Estimates, from a fitted model

# ML-estimated bandgap [electronvolts]
CsAg<sub>5</sub>Te<sub>2.76</sub>S<sub>0.24</sub> is 0.67
K2CdSi0.97Ge0.03S4 is 3.51
Ca<sub>6</sub>Bi<sub>2</sub>Sn<sub>4</sub>O<sub>17</sub> is 3.49
La<sub>4</sub>N<sub>2</sub>O<sub>3</sub> is 2.16
PrSmO<sub>3</sub> is 4.70
Nb<sub>2</sub>AgP<sub>0.94</sub>F<sub>0.06</sub>Se<sub>10</sub> is 1.28
In<sub>2</sub>Sb<sub>3</sub>Se<sub>7</sub>I is 1.40
PbTiO3.84Se0.16 is 3.41
ScTi<sub>4</sub>S<sub>8</sub> is 0.24
TlBiS<sub>3</sub> is 1.06
Ba<sub>3</sub>Al<sub>2</sub>Br<sub>2</sub>Te<sub>5</sub> is 2.37
Cs<sub>2</sub>AlCrSe<sub>4</sub> is 1.65
SiAs<sub>0.94</sub>P<sub>0.06</sub>S is 1.85
Be0.8Zn6Hg0.2Se7 is 2.59
La1.5Pr1.5LuSe6 is 1.45
NaNb<sub>0.96</sub>Ta<sub>0.04</sub>O<sub>3</sub> is 3.43